Estimates, from a fitted model

ML-estimated linear thermal expansion coefficient [10⁻⁶ K⁻¹]
strontium hexafluorosilicate (SrSiF₆), 20.8
Y₈Se, 11.5
PSbS3, 19.9
Na₃H(MoO₄)₂, 24.1
CoBr3 (P63/m), 27.5
KSrBr₃, 34.1
PbSr(CO3)2, 22.4
Pt₀.₈₉Rh₀.₁₁, 9.1
Hf₀.₈Zr₀.₂F₄, 9.5
PbF₁.₉₂Br₀.₀₈, 27.8
ZnTeO₄ (P2₁/c), 7.4
Ca₂PHO₅, 11.2
Ag4Pd, 16.3
Zn2.9Y0.1Sb2, 17.5
PrO₃, 13.6
LiAs₃Se₅, 21.5
TaNi₀.₆₄₆₁C₀.₃₄₇₉, 7.4
Zr2TmS, 9.7
SrIn₄Mo (Cmcm), 15.7
KTm₀.₃Nd₀.₇W₂O₈, 10.0
Fe₂GeO₅, 8.1
FeEu₄OS₆, 12.1
Nd₃Co₄Ni₁₄, 12.4
Cs₃NaW₂Se₃O₁₄, 25.2